Predictions of a model fitted to DFT for possibly hypothetical materials

When amorphous Se<sub>0.41</sub>Ge<sub>0.32</sub>Te<sub>0.27</sub> is calculated with ML-r2SCAN+D3 (remark: a learned potential made the glass), the E<sub>form</sub> is -0.08 eV atom⁻¹.
When amorphous S<sub>0.51</sub>Ga<sub>0.22</sub>Ge<sub>0.14</sub>Se<sub>0.13</sub> is calculated with ML-r2SCAN+D3 (remark: a learned potential made the glass), the E<sub>form</sub> is -0.48 eV atom⁻¹.